Estimates, from a fitted model

Columns: ML-estimated Debye characteristic temperature [K]; ML-estimated formation enthalpy [eV per atom]
TiCoGa, 425 -0.49
HoNbCGe, 377 -0.74
TbScTe, 237 -1.12
AlSn2Pt, 255 -0.53
SmRh2P2, 360 -1.16
VSnZn2, 300 -0.06
EuFePd3 [I4mm], 233 -0.48
CsNi17P14, 417 -0.50
Cs3Ni7, 149 0.11
RbOsSeO3, 191 -1.25
Ti(WO4)2, 336 -2.46
Gd0.8Ce0.2, 160 -0.08
YbHfNb, 172 -0.04
Nb0.92P0.08 [Im-3m], 301 -0.17
CsRhGe2 [Cmcm], 166 -0.41
Pr(As3Co)4, 396 -0.40
Nb0.83Fe1.17, 426 -0.12
BaSm2Mn2O7, 411 -3.03
Sr0.41Lu0.59Ge3, 278 -0.44
Y3Ir4, 229 -0.72
CsPt, 110 -0.16
ZrCu3.9Ag1.1, 320 -0.15
VFe2Ge, 471 -0.25
Mg0.9Li0.1, 403 -0.04
Ru2Co2Ni, 468 0.06
YTiBi, 215 -0.66
SrAl4Ge12, 302 -0.14
Nd3Fe5S12, 298 -1.26
CaIr5, 300 -0.14
FePt2Te2, 182 -0.27
BaMn2Te2O, 196 -1.46
YAgGe, 336 -0.70